Estimated by a model fitted to DFT

At the ML-HSE06 level, a complex of N on the O sublattice and Lu on the Hf sublattice at nearest-neighbour separation in polar orthorhombic HfO2 shows a binding energy evaluated at mid-gap of -0.39 eV.

According to estimated HSE06, a single Ta atom replacing Ga paired with substitutional K on the Ga site at nearest-neighbour distance in wurtzite GaN (P63mc) has a binding energy (positive if they attract) (K_Ga(-2) + Ta_Ga(+2) → K_Ga–Ta_Ga(0)) of 1.99 eV.

At the ML-estimated HSE06 level, the Ba_In-F_O complex in cubic In2O3 shows a neutral-state association energy of 2.67 eV.

According to ML-estimated HSE06, substitutional Zn on the Mo sublattice paired with an O atom at an interstitial site in 2H-MoS2 (P63/mmc) has an equilibrium binding energy at the valence band's top of 0.45 eV.

At the ML-estimated HSE06 level, the Lu_Ga-Cr_i complex in monoclinic Ga2O3 shows a binding energy (positive if they attract) (Fermi level at the conduction band's bottom) of 0.18 eV.

According to ML-HSE06, the Be_Sn-Co_i pair in rutile SnO2 has a binding energy of the pair in charge state 0 of 3.02 eV.

According to ML-predicted HSE06, the Ga_O-C_i pair in monoclinic ZrO2 (P21/c) has a binding energy for E_F pinned at mid-gap of 1.33 eV.

At the ML-predicted HSE06 level, Zn on the Ga sublattice and Al at a site normally held by Ga on neighbouring sites in zinc-blende GaP (F-43m) shows a reaction energy gain for Al_Ga(0) + Zn_Ga(-1) → Al_Ga–Zn_Ga(-1) of 0.01 eV.

According to ML-estimated HSE06, a silicon atom occupying an aluminum site beside arsenic on the nitrogen site in 2H-AlN has an energy released by the reaction As_N(0) + Si_Al(+1) → As_N–Si_Al(+1) of 0.35 eV.

At the ML-estimated HSE06 level, Ti occupying one W site and Ta on the W sublattice side by side in bulk 2H-WSe2 shows an energy released by the reaction Ta_W(-1) + Ti_W(-1) → Ta_W–Ti_W(-2) of -0.51 eV.

According to estimated HSE06, the Sn_In-Zr_In complex in zinc-blende InP (F-43m) has a neutral binding energy of -0.28 eV.

At the ML-estimated HSE06 level, the Se_Si-Na_i complex in silicon shows an energy lowering upon pairing, Se_Si(0) + Na_i(+1) → Se_Si–Na_i(+1) of 0.48 eV.

At the surrogate HSE06 level, the Al_O-Fe_Al complex in alpha-Al2O3 (R-3c) shows an energy released by the reaction Al_O(+1) + Fe_Al(-1) → Al_O–Fe_Al(0) of 2.82 eV.

At the estimated HSE06 level, Sn on Ge's site next to interstitial C in Ge-I shows a binding energy (positive if they attract) (Sn_Ge(0) + C_i(0) → Sn_Ge–C_i(0)) of 0.22 eV.

At the ML-estimated HSE06 level, the first-neighbour pair formed by the Cl interstitial and a single H interstitial in zinc-blende GaAs shows a neutral complex dissociation energy of 1.75 eV.

According to estimated HSE, the complex formed by interstitial Mn and a vanadium substitutional on C in beta-SiC has a complex binding energy for EF at the CBM (positive means attraction) of 1.07 eV.

At the ML-predicted HSE06 level, Fe at a site normally held by B paired with the Si-on-As substitution at nearest-neighbour distance in cubic BAs (F-43m) shows a pair binding energy (Fe_B(-1) + Si_As(-1) → Fe_B–Si_As(-2)) of -0.63 eV.

According to ML-predicted HSE06, Al on Si's site next to interstitial H in α-quartz SiO2 has an energy lowering upon pairing, Al_Si(0) + H_i(+1) → Al_Si–H_i(+1) of 0.51 eV.

At the ML-HSE06 level, an empty O lattice site directly beside Ca on the Mg sublattice in rock-salt MgO shows a charge-conserving binding energy for Ca_Mg(0) + v_O(0) → Ca_Mg–v_O(0) of 0.1 eV.

According to ML-HSE06, the V_Ge-Cr_i complex in rutile GeO2 has a binding energy for all-neutral constituents of 8.25 eV.

According to ML-HSE06, the first-neighbour pair formed by the Sb_Zr substitutional defect and substitutional F on the O site in zircon, ZrSiO4 has a complex binding energy for total charge 0 of 1.07 eV.

At the ML-HSE06 level, the Be_Hf-Si_Hf pair in HfSiO4 (I41/amd) shows a binding energy (positive if they attract) (Be_Hf(0) + Si_Hf(0) → Be_Hf–Si_Hf(0)) of 1.12 eV.

At the ML-HSE06 level, a pair made of a phosphorus-for-oxygen substitution and vanadium at an interstitial site in monoclinic indium gallium zinc oxide InGaZnO4 (P2/m) (ordered alloy) shows an E_bind ((P_O–vanadium_i)^{•} formed from P_O′ + vanadium_i^{••}, positive if bound) of 1.36 eV.

At the surrogate HSE06 level, a nearest-neighbor pair of a vacant Al site and substitutional Fe on the La sublattice in rhombohedral LaAlO3 (R-3c) shows a binding energy of the complex formed via Fe_La(0) + v_Al(+1) → Fe_La–v_Al(+1) of 0.79 eV.